{"formula": "BaSnSb2S6 (001) surface", "sg": "No. 14", "xc": "ML-DFT (r2SCAN)", "surface energy [J/m²]": 0.2}